Machine-learning estimates, not calculations

At the estimated r2SCAN+rVV10 level, P63/mmc Zr(10-11) on R-3m PtCoO2(0001) shows a separation work of 6.91 J m-2.
At the estimated r2SCAN+rVV10 level, MgAg(111) [Pm-3m] deposited on TaSi2(0001) [P6422] shows a separation work of 2.46 J m-2.
At the estimated r2SCAN+rVV10 level, Pm-3m LaZn(110) on R-3c NdAlO3(0001) (remark: this method failed a lab check: work of separation) shows a separation work of 1.69 J m-2.
According to estimated r2SCAN+rVV10, R-3m Sb(0001) on I4/mmm ZrH2(101) has a separation work of 0.81 J m-2.
At the estimated r2SCAN+rVV10 level, YbIn(110) [Pm-3m] deposited on ThIr5(10-10) [P6/mmm] shows a separation work of 3.59 J m-2.
At the estimated r2SCAN+rVV10 level, P63/mmc Ti2AlC(0001) on Immm K2PtS2(011) (remark: this method failed a lab check: work of separation) shows a separation work of 2.05 J m-2.
At the estimated r2SCAN+rVV10 level, CrB(010) [Cmcm] deposited on CdSnAs2(110) [I-42d] (remark: this method failed a lab check: work of separation) shows a separation work of 2.7 J m-2.
According to estimated r2SCAN+rVV10, NbAs(001) [I41md] deposited on CuI(10-10) [P63mc] (remark: this method failed a lab check: work of separation) has a separation work of 2.04 J m-2.
According to estimated r2SCAN+rVV10, Rh2P(110) [Fm-3m] deposited on HgCdTe2(100) [P-4m2] [zincblende (110)] (remark: this method failed a lab check: work of separation) has a separation work of 1.48 J m-2.
According to estimated r2SCAN+rVV10, BaAg2(112) [Imma] deposited on MoTe2(001) [P21/m] has a separation work of 0.97 J m-2.
At the estimated r2SCAN+rVV10 level, Fm-3m Ir(111) on Fm-3m LuN(100) (remark: this method failed a lab check: work of separation) shows a separation work of 2.4 J m-2.
At the estimated r2SCAN+rVV10 level, Cu15Si4(100) [I-43d] deposited on CoPt(001) [P4/mmm] shows a separation work of 4.33 J m-2.